# Properties predicted by machine learning (not first-principles results)

The (20-21) surface of TiMo4C5 (P63/mmc) was studied in ML-r2SCAN, where its E_surf equals 3.30 J m⁻².
a Nd8AgAs7Pd7Au(11-23) slab (P6_3/mmc, no. 194) was studied in ML-r2SCAN, where its E_surf equals 1.14 J m⁻².